Approximate values from a learned model for real and hypothetical materials (not simulated directly).

Q: What does ML-r2SCAN give for Al₈Sc₃La (space group Im3̄, cubic)?
A: The average interband dielectric loss factor ε″ over the 800–2500 nm band is 42.1.

Q: What does ML-r2SCAN give for YSi₃BRh (space group P4₂/ncm, tetragonal)?
A: The average interband dielectric loss factor ε″ over the 800–2500 nm band is 27.7.

Q: What does ML-r2SCAN+rVV10 give for La2Au2Bi (space group P4/mbm)?
A: The average interband dielectric loss factor ε″ over the 800–2500 nm band is 35.2.

Task: estimate the ML-r2SCAN result for Ni₁₂TiB₆ (space group R3̄m, rhombohedral).
Answer: average interband dielectric loss factor ε″ over the 800–2500 nm band 45.0